According to ML-r²SCAN and r²SCAN+rVV10, CuBe₂GaTe₄ [I-42m, no. 121] has an electronic contribution to the dielectric constant of 9.
According to ML-r²SCAN with HSE06 band edges, B substituting for Si (B_Si) in silicon diphosphate [P6₃/m, no. 176] (remark: further charges may be stable) has an E(1+/0) - E_VBM of 1.1 eV.
At the ML-DFT-HSE06 level, YAlIn₂Ga₂N₆ [P3m1, no. 156] shows an estimated VBM–CBM gap of 1.9 eV.
At the ML-DFT-r2SCAN level, N-doped Cu at 700 K shows a grain boundary segregation free energy of -0.6 eV.
According to ML-DFT-r2SCAN, the (100) surface plane of CaRhCuSi₂ [I-4m2, no. 119] has a work function φ of 4.0 eV.
At the ML-DFT-r2SCAN level, Si(100) with a NbCr₂ overlayer shows an interfacial energy per unit area (γ_int) of 0.5 J/m².
According to ML-r²SCAN+rVV10, C₆H₆LiNO₄ [P2₁/c, no. 14] (remark: without LO-TO splitting) has a highest-frequency Γ mode without LO–TO splitting of 3482 1/cm.
At the ML-DFT-r2SCAN level, In₂GaAlSiTe₄ [P1, no. 1] (remark: without LO-TO splitting) shows a highest-frequency Γ mode without LO–TO splitting of 416 1/cm.